CuGa35P36 (P3m1), neutral P vacancy
functional: ML-r²SCAN
change in total cell magnetization due to one vacancy: 0.03 Bohr magnetons

BiMg2Se4 (C2/m, No. 12), neutral bismuth vacancy
functional: ML-r²SCAN
change in total cell magnetization due to one vacancy: 0.00 Bohr magnetons

Cu9Ge3Te4Se8 (P-3m1, No. 164), neutral tellurium vacancy
functional: ML-r2SCAN+rVV10
change in total cell magnetization due to one vacancy: 0.00 Bohr magnetons

Ti4AlN2 (Cmcm, No. 63), neutral nitrogen vacancy
functional: ML-r²SCAN
change in total cell magnetization due to one vacancy: 0.00 Bohr magnetons

MgCaS2 (P4/mmm, No. 123), neutral sulfur vacancy
functional: ML-r²SCAN
change in total cell magnetization due to one vacancy: 0.00 Bohr magnetons

copper metagermanate (R-3, No. 148), neutral oxygen vacancy
functional: ML-r²SCAN
change in total cell magnetization due to one vacancy: 0.00 Bohr magnetons

ScSbTe4 (C2/m, No. 12), neutral tellurium vacancy
functional: ML-r2SCAN+rVV10
change in total cell magnetization due to one vacancy: 0.00 Bohr magnetons

ordered Mg0.5Cd0.5Se (P-4m2, No. 115), neutral selenium vacancy
functional: ML-r2SCAN+rVV10
change in total cell magnetization due to one vacancy: 0.00 Bohr magnetons

Sc2Ti10N3 (C2/m), neutral N vacancy
functional: ML-r²SCAN
change in total cell magnetization due to one vacancy: 0.00 Bohr magnetons

Na6Cu8ZnW12O48 (P1, No. 1), neutral oxygen vacancy
functional: ML-r²SCAN
change in total cell magnetization due to one vacancy: 0.34 Bohr magnetons

Ca2TaN3 (C2/c), neutral N vacancy
functional: ML-r²SCAN
change in total cell magnetization due to one vacancy: 0.90 Bohr magnetons

Ca3Ni2Pt7 (R-3m, No. 166), neutral platinum vacancy
functional: ML-r²SCAN
change in total cell magnetization due to one vacancy: 0.01 Bohr magnetons

Mg4BeTe5 (P3m1, No. 156), neutral tellurium vacancy
functional: ML-r2SCAN+rVV10
change in total cell magnetization due to one vacancy: 0.00 Bohr magnetons

Ge15C12As4 (I-43m, No. 217), neutral arsenic vacancy
functional: ML-r²SCAN
change in total cell magnetization due to one vacancy: 0.94 Bohr magnetons

TiInO3 (R-3, No. 148), neutral oxygen vacancy
functional: ML-r²SCAN
change in total cell magnetization due to one vacancy: 0.00 Bohr magnetons

Tl4W2SeO15 (P1), neutral O vacancy
functional: ML-r2SCAN+U
change in total cell magnetization due to one vacancy: 0.00 Bohr magnetons

AlCd2AsSe2 (P-3m1), neutral Se vacancy
functional: ML-r2SCANh
change in total cell magnetization due to one vacancy: 0.00 Bohr magnetons

SrB2N2 (R-3m), neutral N vacancy
functional: ML-r²SCAN
change in total cell magnetization due to one vacancy: 0.03 Bohr magnetons

Cu2ZnCTe3Se (Cm, No. 8), neutral zinc vacancy
functional: ML-r2SCAN+rVV10
change in total cell magnetization due to one vacancy: 0.00 Bohr magnetons

scheelite zirconium orthogermanate, neutral oxygen vacancy
functional: ML-r²SCAN
change in total cell magnetization due to one vacancy: 0.00 Bohr magnetons

Ba2NiScAsO3 (P4/nmm, No. 129), neutral oxygen vacancy
functional: ML-PBEsol
change in total cell magnetization due to one vacancy: 0.03 Bohr magnetons

LiSrAu2Pd2 (Pmn2_1, No. 31), neutral strontium vacancy
functional: ML-r²SCAN
change in total cell magnetization due to one vacancy: 0.00 Bohr magnetons

bismuth sulphide (R-3m, No. 166), neutral sulfur vacancy
functional: ML-r²SCAN
change in total cell magnetization due to one vacancy: 0.00 Bohr magnetons

Zr3GeSb (Cmcm, No. 63), neutral antimony vacancy
functional: ML-r²SCAN
change in total cell magnetization due to one vacancy: 0.00 Bohr magnetons

TiRuSi4 (F222, No. 22), neutral titanium vacancy
functional: ML-r²SCAN
change in total cell magnetization due to one vacancy: 0.00 Bohr magnetons

GeAgIr3 (Cmcm), neutral Ir vacancy
functional: ML-r²SCAN
change in total cell magnetization due to one vacancy: 0.00 Bohr magnetons

Sc4In3Ru (P4/mmm), neutral In vacancy
functional: ML-r²SCAN
change in total cell magnetization due to one vacancy: 0.00 Bohr magnetons

PtBe4Al (P-6m2), neutral Be vacancy
functional: ML-PBEsol
change in total cell magnetization due to one vacancy: 0.00 Bohr magnetons

CsBiO2 (C2/c, No. 15), neutral oxygen vacancy
functional: ML-r²SCAN
change in total cell magnetization due to one vacancy: 0.00 Bohr magnetons

InSn2Bi (I-42d), neutral In vacancy
functional: ML-r2SCAN+rVV10
change in total cell magnetization due to one vacancy: 0.00 Bohr magnetons

CTi4Al6 (C2/m, No. 12), neutral aluminum vacancy
functional: ML-r²SCAN
change in total cell magnetization due to one vacancy: 0.00 Bohr magnetons

SrNiO2 (R-3m, No. 166), neutral oxygen vacancy
functional: ML-r2SCAN+U
change in total cell magnetization due to one vacancy: 0.01 Bohr magnetons